To the reader: each result here is what a machine-learned model estimates the named functional would give, not a calculation or measurement. Some random noise has been added.

At the ML-predicted r2SCAN level, the relaxed separation work for a film of Bi(0001) on N-ended TaN(10-12) (tungsten carbide structure) with 12.7 sulfur atoms per square nanometre at the interface (remark: not checked against measurements) is 0.1 J m-2.
The table lists the ML-predicted r2SCAN work of separation (relaxed separated slabs minus the joined interface, per unit area, with the impurity on its preferred side) for Pt(111) on LiNbO$_{3}$(11-20) (lithium niobate type) with an amount of carbon equivalent to 1/4 ML trapped beneath the film (remark: not checked against measurements) as 0.4 J m-2.
Result for Pd(111) on TiO$_{2}$(101) (rutile structure) with 6.0e14 atoms/cm² of magnesium trapped beneath the film (remark: this method failed a lab check: a work of adhesion's change between two substrates), ML-predicted r²SCAN+rVV10 level, film-substrate work of separation (including relaxation, with the impurity remaining on the surface where it is more stable): about 2.1 J m-2.
For the relaxed work of separation of Cu(111) bonded to Al-ended Nb$_{2}$AlC(0001) (211 MAX type) with fluorine at a coverage of 0.62 ML in between (remark: this method has passed no lab check, and failed one on pairs that react), ML-predicted r²SCAN+rVV10 yields 0.6 J m-2.
The relaxed interfacial work of separation that ML-predicted r2SCAN assigns to a film of Sn(100) on PdCoO$_{2}$(01-12) (delafossite type) with an amount of boron equivalent to 1/3 ML at the interface (remark: not checked against measurements) is 0.8 J m-2.
The table lists the ML-predicted r²SCAN+rVV10 relaxed work of adhesion for the Pd(001)-on-MoO$_{2}$(-101) (tugarinovite type) interface carrying oxygen at an areal density of 4.3 nm^-2 (remark: this method has passed no lab check, and failed one on pairs that react) as about 1.71 J m-2.
Within ML-predicted r²SCAN+rVV10, the relaxed separation work for Sn(100) deposited over 4.9 atoms/nm² of chlorine on TiSi$_{2}$(010) (C54 structure) (remark: this method has passed no lab check, and failed one on pairs that react) comes to 0.4 J m-2.
Within ML-predicted r2SCAN, the work of adhesion (energy per area to part the interface into relaxed surfaces, leaving the impurity where the energy is lower) for Pd(111) deposited over titanium impurities at 7.0e14 cm⁻² on TiO$_{2}$(101) (rutile structure) (remark: not checked against measurements) comes to 2.7 J m-2.
